Approximate values from a learned model for real and hypothetical materials:

LaMg₄Ni₁₈Zr [P4mm] was studied in ML-r2SCAN meta-GGA, where its predicted band gap equals 0.00 eV.
A neutral Si vacancy in Ga5Si4Ag2Au [Ccce] (Si-rich) was studied in ML-r2SCAN meta-GGA, where its defect formation energy equals 1.02 eV.
Mo₃Os/amorphous ZrO₂ was studied in ML-r2SCAN meta-GGA (remark: a learned potential made the glass; this method failed a lab check), where its effective work function equals 4.09 eV.
Within an ML model of a dielectric-dependent hybrid+SOC, the KTaO₃–LaScO₃ heterointerface on SrTiO₃(001) (remark: this method failed a lab check) is found to have a hole barrier from the first layer into the second of -0.29 eV.
Within an ML model of a dielectric-dependent hybrid+SOC, the SrSnO₃–Y₀.₅Bi₀.₅Sc₀.₂₅In₀.₇₅O₃ heterointerface on PbZr₀.₂₅Sn₀.₇₅O₃(001) (remark: this method failed a lab check) is found to have a hole barrier from the first layer into the second of -1.41 eV.
Within ML-r²SCAN+U, Sr5FeSi6O18 [P-1] (remark: without LO-TO splitting) is found to have a top optical phonon of 1097 cm⁻¹.
the La₀.₅Y₀.₅ScO₃–PbTiO₃ heterointerface on KNbO₃(001) was studied in an ML model of a dielectric-dependent hybrid+SOC (remark: this method failed a lab check), where its hole barrier from the first layer into the second equals -1.14 eV.
LaSi₄Sr₂Zr [Cmcm] was studied in ML-r2SCAN meta-GGA, where its energy of formation equals -0.67 eV per atom.
Within ML-r2SCAN meta-GGA, amorphous As68Ga32 oxide (remark: a learned potential made the glass) is found to have a static dielectric constant of 8.3.
CaN₄Sr₂U [P2/m] was studied in ML-HSE06 hybrid DFT, where its electronic permittivity equals 6.09.
Within ML-r2SCAN meta-GGA, SrLaCuOsO6 [P1] is found to have an electronic permittivity by r2SCAN of 6.63.
Co₂O₆Zn [Pmn2₁] was studied in ML-r2SCAN meta-GGA, where its electronic permittivity by r2SCAN equals 12.0.
V3B2 on InAs(001) was studied in ML-r²SCAN with HSE06 band edges (remark: this method failed a lab check), where its electron barrier equals -0.36 eV.
Within ML-r²SCAN+rVV10, LaBi3(AsO4)4 [P-4] is found to have an energy of formation of -1.76 eV per atom.
Ba₃CaRhS₇Sb [R-3m] (temperature: 300 K) was studied in ML-r²SCAN+rVV10, where its isotopically pure lattice thermal conductivity equals 1.39 W/(m K).
amorphous Si₀.₅₆Al₀.₄₄O₀.₉₄₆N₀.₅₅₆ was studied in ML-r²SCAN+rVV10 (remark: a learned potential made the glass), where its Young's modulus equals 160 GPa.
Within ML-r2SCAN meta-GGA, the dilute limit of Mg doping in Ru (elemental ruthenium) [P6₃/mmc] is found to have a heat of solution from its element of 0.97 eV.
Within ML-r²SCAN+rVV10, H₅Au₃C₃N₃ [Pmma] (temperature: 300) is found to have a mean lattice thermal conductivity with one isotope of each element at 300 K by the Boltzmann equation in r2SCAN of 2.78 W/(m K).
Within ML-r²SCAN+rVV10, BeI₄Mg [I222] is found to have a predicted band gap of 4.31 eV.
CdCl₆CoNa [C2/c] was studied in ML-HSE06 hybrid DFT, where its electronic permittivity equals 3.40.
the Pt₅Ga₃/6H-SiC(000-1) interface was studied in ML-r²SCAN with HSE06 band edges (remark: this method failed a lab check), where its electron barrier equals 0.89 eV.
Within ML-r2SCAN meta-GGA, AsNa₂Ni [P6₃/mmc] is found to have a resistivity at 300 K of 22.7 μΩ cm.
Within ML-r2SCAN meta-GGA, Cs and V on each other's sites in CsV7O16 [C2/m] (charge: 0) is found to have an energy to exchange two nearby atoms of 4.52 eV.
Within ML-r2SCAN meta-GGA, the (1 1 0) face of Ru₅TmZr₄ [P4/mmm] is found to have a work function of 4.13 eV.